# A fitted model's guesses for real and hypothetical materials (not calculations)

| Compound | Symmetry | Functional | Result |
|---|---|---|---|
| Ba2ZrSnSi2O10 | P-1 | ML-DFT-HSE06 | clamped-ion dielectric permittivity ε(∞) 3.23 |
| MgSnTe2 | C2/m | ML-HSE06, on the structure from r2SCAN+rVV10 | HSE06 electronic dielectric constant 15.6 |